Machine-learning estimates, not calculations

formula, functional, remark, result
orthorhombic Ag3PS4 (010)/tetragonal TeO2 (110) interface, estimated r²SCAN+rVV10, -, work per unit area to separate the interface into two free surfaces 0.43 J/m²
P42/mnm MoO2(100) on I4/mcm Pt3Ge(101), estimated r²SCAN+rVV10, -, work per unit area to separate the interface into two free surfaces 1.46 J/m²
P6/mmm NbAu2(10-10) on Pn-3m SiC2N4(111), estimated r²SCAN+rVV10, this method failed a lab check: work of separation, work per unit area to separate the interface into two free surfaces 2.05 J/m²
Pnnm Zr2Se(010) on R-3m Ti8C5(0001), estimated r²SCAN+rVV10, -, work per unit area to separate the interface into two free surfaces 4.04 J/m²
body-centered cubic Nb (100)/hexagonal SrPd5 (10-10) interface, estimated r²SCAN+rVV10, -, work per unit area to separate the interface into two free surfaces 5.03 J/m²
hexagonal TiB2 (10-11)/hexagonal WN (10-10) interface, estimated r²SCAN+rVV10, -, work per unit area to separate the interface into two free surfaces 2.86 J/m²
cubic TiRu (111)/cubic Na2Se (111) interface, estimated r²SCAN+rVV10, this method failed a lab check: work of separation, work per unit area to separate the interface into two free surfaces 0.93 J/m²
cubic RuAl (110)/orthorhombic BaPd (010) interface, estimated r²SCAN+rVV10, -, work per unit area to separate the interface into two free surfaces 1.88 J/m²
pyrite-type PdAs2 (100)/face-centered cubic Au (100) interface, estimated r²SCAN+rVV10, -, work per unit area to separate the interface into two free surfaces 2 J/m²
Rh (001)–TaN-terminated TaN (10−11) (tungsten carbide type) interface, estimated r²SCAN+rVV10, "this method has passed no lab check, and failed one on pairs that react", reversible work per unit area to separate the interface into two free surfaces 4.37 J/m²
CsCl-type YAg (111)/cubic YB6 (111) interface, estimated r²SCAN+rVV10, -, work per unit area to separate the interface into two free surfaces 1.86 J/m²
rhombohedral As (0001)/hexagonal MoP (10-11) interface, estimated r²SCAN+rVV10, -, work per unit area to separate the interface into two free surfaces 1.59 J/m²